Estimated by a model fitted to DFT

Formula	Method	Remark	Work of separation [J/m²]
Ti (0001) [P63/mmc]/HfGe2 (021) [Cmcm] interface	ML-estimated r2SCAN+rVV10	-	3.74
Al3Sc(111) on SiO2(100) (rutile structure)	ML-estimated r2SCAN+rVV10	this method failed a lab check: a work of adhesion's change between two substrates	0.43
Rh (111)/CaMoO4 (001) stack	ML-estimated r2SCAN+rVV10	this method failed a lab check: a work of adhesion's change between two substrates	1
NiAl (111) [Pm-3m]/Ba2BiSbO6 (0001) [R-3] interface	ML-estimated r2SCAN+rVV10	this method failed a lab check: work of separation	1.16
LuS (100) [Fm-3m]/NbN (10-12) [P-6m2] interface	ML-estimated r2SCAN+rVV10	-	2.87
La (001)/Ta2B (101) stack	ML-estimated r2SCAN+rVV10	this method has passed no lab check, and failed one on pairs that react	3.13
GdAlO3 (100) [Pnma]/InTaO4 (010) [P2/c] interface	ML-estimated r2SCAN+rVV10	-	1.82
LaMg2 (111) [Fd-3m]/Mg (10-10) [P63/mmc] interface	ML-estimated r2SCAN+rVV10	-	1.74
CuScO2 (11-20) [P63/mmc]/KMgF3 (100) [Pm-3m] interface	ML-estimated r2SCAN+rVV10	-	1.06
P-4m2 AlGaAs2(112) [zincblende (110)] on Pnma Bi2S3(100)	ML-estimated r2SCAN+rVV10	-	0.49
Pt3Ge (101) [I4/mcm]/ZrMo2 (111) [Fd-3m] interface	ML-estimated r2SCAN+rVV10	-	5.4
SrSi6N8 (010) [Imm2]/MoTe2 (0001) [P63/mmc] interface	ML-estimated r2SCAN+rVV10	-	0.35
TaP (001) [I41md]/PtIn2 (111) [Fm-3m] interface	ML-estimated r2SCAN+rVV10	-	3.12
Mo3Ga (100) [Pm-3n]/BAsO4 (100) [I-4] interface	ML-estimated r2SCAN+rVV10	this method failed a lab check: work of separation	1.56
Pm-3m LaPb3(111) on I4/mcm KN3(100)	ML-estimated r2SCAN+rVV10	this method failed a lab check: work of separation	0.58
Sr (111)/Zr-terminated ZrB2 (0001) stack	ML-estimated r2SCAN+rVV10	this method has passed no lab check, and failed one on pairs that react	1.73
P4/mbm KAlF4(001) on Pm-3m Sr3BiN(110)	ML-estimated r2SCAN+rVV10	-	0.54
Pt2Ge3 (100) [Pnma]/Ti2GaC (0001) [P63/mmc] interface	ML-estimated r2SCAN+rVV10	-	4.19
Y5Ge3 (10-10) [P63/mcm]/Ni3Se2 (10-11) [R32] interface	ML-estimated r2SCAN+rVV10	-	2.37
Im-3m Li(110) on Cmcm CaTi2O4(010)	ML-estimated r2SCAN+rVV10	-	1.7
Ba2ZrO4 (001) [I4/mmm]/BaMgF4 (010) [Cmc21] interface	ML-estimated r2SCAN+rVV10	-	0.73
MgAg (100) [Pm-3m]/ThP (100) [Fm-3m] interface	ML-estimated r2SCAN+rVV10	-	1.41
Tl (0001)/TiSi (110) stack	ML-estimated r2SCAN+rVV10	this method has passed no lab check, and failed one on pairs that react	1.25
Al (111)/N-terminated tungsten carbide-type TaN (10−12) stack	ML-estimated r2SCAN+rVV10	this method has passed no lab check, and failed one on pairs that react	2.53
Fm-3m Al(100) on Fm-3m Pd(110)	ML-estimated r2SCAN+rVV10	-	4.6
P63/m Nb3S4(10-10) on Pmmn CrSBr(001)	ML-estimated r2SCAN+rVV10	this method failed a lab check: work of separation	0.67
Pb (100) [Fm-3m]/TbMg (100) [Pm-3m] interface	ML-estimated r2SCAN+rVV10	-	2.04
NbAu2 (11-20) [P6/mmm]/Mo (110) [Im-3m] interface	ML-estimated r2SCAN+rVV10	-	4.85
P4/nmm ZrS(001) on R-3 ZnTiO3(0001)	ML-estimated r2SCAN+rVV10	this method failed a lab check: work of separation	0.6
P63/mmc Lu(10-11) on Fd-3m Si(111)	ML-estimated r2SCAN+rVV10	this method failed a lab check: work of separation	3.47
Imm2 Cu2SnTe3(010) on Cccm SrGa2Te4(010)	ML-estimated r2SCAN+rVV10	this method failed a lab check: work of separation	0.41
IrO2 (110) [P42/mnm]/TmIn3 (110) [Pm-3m] interface	ML-estimated r2SCAN+rVV10	-	3.59